Estimates for ideal, clean interfaces

When P6/mmm YCu5(0001)/Fm-3m SnF3(100) is calculated with surrogate r²SCAN+rVV10 (remark: this method failed a lab check: work of separation), the work of separation is 1.55 J/m².

When Fm-3m TbTe(100)/Pm-3m PrMg(100) is calculated with surrogate r²SCAN+rVV10, the work of separation is 1.28 J/m².

We ran surrogate r²SCAN+rVV10 on Pm-3m NbO(100)/P4/nmm LaOF(101) (remark: this method failed a lab check: work of separation) and found that its work of separation is 1.1 J/m².

When Pnma Ni3B(011)/I4_1/amd Mg2NF(001) is calculated with surrogate r²SCAN+rVV10 (remark: this method failed a lab check: work of separation), the work of separation is 2.19 J/m².

We ran surrogate r²SCAN+rVV10 on P6_3/mmc AuSn(10-11)/Im-3m K(111) and found that its work of separation is 1.22 J/m².

When Fm-3m Ag(110)/P-3m1 Ag2F(10-10) is calculated with surrogate r²SCAN+rVV10, the work of separation is 1.6 J/m².

We ran surrogate r²SCAN+rVV10 on Cmcm Pd3Te2(110)/Pm-3m TiRu(110) and found that its work of separation is 3.47 J/m².

We ran surrogate r²SCAN+rVV10 on P6_3/mmc Nb2GaC(0001)/Pnma NiSi(111) and found that its work of separation is 4.61 J/m².

We ran surrogate r²SCAN+rVV10 on P6_3mc InN(10-10)/I4_1/amd ZrSiO4(100) and found that its work of separation is 0.93 J/m².

When Pm-3m RuAl(100)/Pnnm NiSb2(010) is calculated with surrogate r²SCAN+rVV10, the work of separation is 3.74 J/m².

We ran surrogate r²SCAN+rVV10 on Fm-3m Mg2Ge(111) on Cmcm KCuO2(010) and found that its work of separation is 0.83 J/m².

When P6_222 NbSi2(10-10)/P6/mmm YCo5(10-10) is calculated with surrogate r²SCAN+rVV10, the work of separation is 4.79 J/m².

We ran surrogate r²SCAN+rVV10 on P6_222 TaGe2(10-10)/P6_3/mmc TiSe(10-10) and found that its work of separation is 1.51 J/m².

We ran surrogate r²SCAN+rVV10 on P2_13 CoSi(111)/Fm-3m SnTe(100) (remark: this method failed a lab check: work of separation) and found that its work of separation is 1.94 J/m².

We ran surrogate r²SCAN+rVV10 on Pm-3m TmAu(110)/Immm Nb3B4(101) and found that its work of separation is 3.2 J/m².

When Cmcm CaPtO3(010)/R-3m TlBiS2(10-14) is calculated with surrogate r²SCAN+rVV10, the work of separation is 1.48 J/m².